Formula & Space group & Case & Theory & Remark & Result \\
\hline
Ga$_{0.5625}$In$_{0.4375}$As/In$_{0.5625}$Al$_{0.25}$Ga$_{0.1875}$As interface, (001) orientation, at the in-plane lattice constant of InP & - & - & ML-HSE06 + spin-orbit coupling & this method failed a lab check & electron barrier from the first layer into the second 0.21 eV \\
melt-quenched amorphous gallium-arsenic-selenium (10 at.% Ga, 39 at.% As and 51 at.% Se) & - & - & ML-r2SCAN+D3 & a learned potential made the glass & formation energy -0.14 eV/atom \\
Al (100) (Fm$\bar{3}$m)/NdBO$_3$ (100) (Pnma) & - & - & ML-r2SCAN+rVV10 with HSE06 band edges & this method failed a lab check; 4f levels left out & electron barrier 2.16 eV \\
MgAl2Ta2O9 & Cc & - & ML-r2SCAN+U+rVV10 & - & estimated band gap 4.04 eV \\
SnPd$_2$Li & Fm$\bar{3}$m, #225 & - & ML-r2SCAN+rVV10 & - & shear modulus 32.2 GPa \\
Al (110)/SnS$_2$ monolayer & - & - & ML-r2SCAN+rVV10 & - & unrelaxed work of separation 7.56 J/m² \\
Li2BaCa3 & Cmcm & (110) surface & ML-RPBE & - & adsorption energy of N by RPBE -1.40 eV \\
MnCaAs$_2$O$_7$ & P2$_1$/c, #14 & - & ML-DFT-r2SCAN & - & static dielectric constant 9.3 \\
melt-quenched amorphous Te$_{16.5}$P$_{12.6}$Mg$_{3.2}$O$_{67.7}$ & - & - & ML-r2SCAN+rVV10 & a learned potential made the glass & Young's modulus 50.9 GPa \\
CrLiRbO$_4$ & Pna2$_1$, #33 & - & ML-DFT-r2SCAN & - & hole mass 8.0 m_e \\
CuAl3As2O2 & P-4m2 & O vacancy & ML-DFT-HSE06 & further charges may be stable & transition level above valence band (0/-1) 0.81 eV \\
OsHfB$_2$ & Pnma, #62 & - & ML-DFT-r2SCAN & without LO-TO splitting & highest zone-center phonon frequency 778 cm⁻¹ \\
P4/nmm SmSF(001) on P4/mmm MnAl(001) & - & - & ML-r2SCAN+rVV10 & this method failed a lab check & work of separation 1.70 J/m² \\
Bi$_6$Li$_5$KO$_{12}$ & P6$_3$/mmc, #194 & - & ML-DFT-HSE06 & - & estimated band gap 2.59 eV \\
Fe (110) coating on SnO$_2$ (110) (rutile structure) & - & - & ML-r2SCAN+rVV10 with HSE06 band edges & - & electron barrier -0.28 eV \\
amorphous AlBO3 on GaN & - & - & ML-r2SCAN with hybrid band edges & a learned potential made the glass; this method failed a lab check & electron barrier 3.80 eV \\
Zn3O2Te & Pmc21 & - & ML-r2SCAN+rVV10 & - & mean electron effective mass 0.152 electron masses \\
melt-quenched amorphous La$_{30.4}$Y$_{7.3}$Ba$_{2.8}$O$_{59.4}$ & - & - & ML-r2SCAN with HSE06's shift & a learned potential made the glass; this method failed a lab check & estimated Tauc gap 4.84 eV \\
MgGa2SiO6 & Aem2 & - & ML-DFT-r2SCAN & - & mean electron effective mass 0.40 electron masses \\
NiCdGe$_2$O$_6$ & C2/c, #15 & - & ML-DFT-HSE06 & - & electronic permittivity 3.60 \\
melt-quenched amorphous Si$_{25.6}$Ba$_{8.8}$Na$_{3.8}$O$_{61.8}$ & - & - & ML-r2SCAN+rVV10 & a learned potential made the glass & Young's modulus 54 GPa \\
NiAl (110) coating on K-ended KMgF$_3$ (001) (cubic perovskite structure) & - & - & ML-r2SCAN+rVV10 with HSE06 band edges & - & electron barrier 4.35 eV \\
Pb$_3$Sb/ZrO$_2$ interface & - & - & ML-DFT-r2SCAN & a learned potential made the glass; this method failed a lab check & effective work function 4.21 eV \\
YCu$_2$Sc$_2$(311) & P4/mbm, #127 & - & ML-DFT-r2SCAN & - & work function 3.38 eV \\